All results below come from a machine-learned surrogate that estimates what the named method would give; none is a calculation or measurement. Some random noise has been added.

As for Bi replacing La next to Si replacing O in hexagonal La2O3, the association energy for neutral defects (energy cost of separating the pair) with surrogate DFT-HSE06 comes out at about 3.8 eV.
When P on O's site next to interstitial Cu in alpha-quartz GeO2 (P3121) is treated with surrogate DFT-HSE06, the complex binding energy (neutral defects, energy cost of separating the pair) is 3.1 eV.
Checked the surrogate DFT-HSE06 E_bind (neutral defects, isolated defects minus complex) for a Ga–Al defect pair (Ga_Ge–Al_i) in diamond-cubic Ge and got about 1.2 eV.
If surrogate r2SCAN+rVV10 is used for cerium(111) deposited over 4.5 atoms of C per square nanometre on titanium disilicide (111) (C54 structure) (remark: this method has passed no lab check, and failed one on pairs that react), the resulting work of adhesion (energy per area to part the interface into relaxed surfaces, leaving the impurity where the energy is lower) is 2.3 J/m^2.
